Machine-learning estimates, not calculations

Crystal	Space group	Case	Method	Result
diamond cubic Si	Fd-3m	interstitial Cl next to interstitial Mn	ML-predicted HSE06	binding energy (positive if they attract) (Cl_i(+1) + Mn_i(0) → Cl_i–Mn_i(+1)) 0.99 eV
2H-MoS2	P63/mmc	Ge on Mo's site next to Ge on Mo's site	ML-estimated HSE06	binding energy (positive if they attract) (between neutral defects) 0.01 eV
ZrSiO4	I41/amd	Cd on Si's site next to P on Si's site	estimated HSE06	binding energy (positive if they attract) (Cd_Si(-2) + P_Si(+1) → Cd_Si–P_Si(-1)) 0.79 eV
α-Al2O3	R-3c	Cu on Al's site next to Cu on Al's site	ML-predicted HSE06	binding energy (positive if they attract) (Cu_Al(-2) + Cu_Al(-2) → Cu_Al–Cu_Al(-4)) -1.37 eV
beta-Si3N4	P63/m	Hf on Si's site next to Zr on Si's site	surrogate HSE06	binding energy (positive if they attract) (Hf_Si(0) + Zr_Si(-1) → Hf_Si–Zr_Si(-1)) 0.43 eV
monoclinic hafnium oxide	-	Sr on the Hf site next to an interstitial Co atom	ML-HSE06	binding energy (positive if they attract) (Fermi level at mid-gap) 1.25 eV
wurtzite zinc oxide	P6₃mc	S on the O site next to Se on the O site	ML-estimated HSE06	binding energy (positive if they attract) (S_O(0) + Se_O(+1) → S_O–Se_O(+1)) 0.35 eV
wurtzite AlN	P63mc	Mn on Al's site next to Nb on Al's site	ML-HSE06	binding energy (positive if they attract) (Mn_Al(0) + Nb_Al(+2) → Mn_Al–Nb_Al(+2)) 0.21 eV
rhombohedral perovskite lanthanum aluminate	-	C on the Al site next to Ti on the La site	ML-estimated HSE06	binding energy (positive if they attract) (C_Al(+3) + Ti_La(+1) → C_Al–Ti_La(+4)) 0.5 eV
monoclinic ZrO2	P21/c	Y on Zr's site next to Zn on Zr's site	surrogate HSE06	binding energy (positive if they attract) (Y_Zr(0) + Zn_Zr(+1) → Y_Zr–Zn_Zr(+1)) 1 eV
4H-silicon carbide	-	Bi on the Si site next to a missing C atom	ML-HSE06	binding energy (positive if they attract) (Bi_Si(+1) + v_C(0) → Bi_Si–v_C(+1)) 2.58 eV
alpha-quartz SiO2	P3221	Be on Si's site next to Hf on Si's site	surrogate HSE06	binding energy (positive if they attract) (Be_Si(0) + Hf_Si(0) → Be_Si–Hf_Si(0)) 1.21 eV